Machine-learning estimates for materials that may not exist.

crystal; space group; system; method; result
YAl₂Si₂; C2/c, no. 15; -; ML-r2SCAN; plasma energy ħω_p 4.53 eV
ZrNiSi; P2₁/m, no. 11; -; ML-r2SCAN, from the Fermi surface; mean plasma energy ħω_p 1.74 eV
Sr₈Sn₇SN₁₆; C2, no. 5; -; ML-r2SCAN; G 38.7 GPa
Ta4Si3O16; I-43m; at 300 K; ML-r2SCAN; isotopically pure lattice thermal conductivity 5.8 W/m·K